{"compound": "tetragonal calcium molybdenum oxide CaMo3O6", "space_group": "I41/amd, #141", "system": "(103) facet", "method": "ML-r²SCAN+rVV10", "E_vac − EF [eV]": 4.00}
{"compound": "orthorhombic neodymium platinum germanide NdPt3Ge2", "space_group": "Imma, #74", "system": "(120) facet", "method": "ML-r2SCAN meta-GGA", "E_surf [J/m²]": 0.95}
{"compound": "tetragonal BaZnAsF", "space_group": "P4/nmm, #129", "system": "lanthanum substitutional on barium (La_Ba), in the growth that favours it most", "method": "ML-r²SCAN with HSE06 band edges", "remark": "further charges may be stable", "formation energy (EF = Eg/2) [eV]": -0.28}
{"compound": "Fm-3m CaS(100) on F-43m ZnS(110), fit 2", "method": "ML-r²SCAN+rVV10 with HSE06 band edges", "VBO (CaS relative to ZnS) [eV]": 0.11}
{"compound": "tetragonal Zn2Ni16Pd7PtRh14", "space_group": "P42/m, #84", "method": "ML-r2SCAN meta-GGA", "predicted electronic band gap [eV]": 0.00}
{"compound": "P0.7Ga0.3O2.2/InGaP2 gate stack", "method": "ML-r²SCAN with hybrid band edges", "remark": "a learned potential made the glass; this method failed a lab check", "ΔEc (P0.7Ga0.3O2.2 minus InGaP2) [eV]": 3.32}
{"compound": "Mg4AgGa3", "space_group": "Pmma", "system": "(102) surface", "method": "ML-r2SCAN meta-GGA", "Ead of H using r²SCAN [eV]": -0.14}
{"compound": "SrMoO4", "space_group": "I41/a", "system": "Ce on Sr's site, in the growth that favours it most", "method": "ML-r²SCAN with HSE06 band edges", "remark": "further charges may be stable", "formation energy (EF = Eg/2) [eV]": -0.81}
{"compound": "triclinic C24H42N2Br2Pd", "space_group": "P-1, #2", "method": "ML-r²SCAN+rVV10", "me* [m_e]": 13.1}
{"compound": "orthorhombic Hf-Ga compound HfGa", "space_group": "Cmcm, #63", "system": "(001) facet", "method": "ML-r2SCAN meta-GGA", "E_surf [J/m²]": 2.00}
{"compound": "YS (100) [Fm-3m] with a MoC (10-10) overlayer", "method": "ML-r²SCAN+rVV10", "remark": "this method failed a lab check", "ideal work of separation [J/m²]": 2.63}
{"compound": "V8Te9Se3", "space_group": "Fmmm", "system": "(111) surface", "method": "ML-r2SCAN meta-GGA", "E_vac − EF [eV]": 4.83}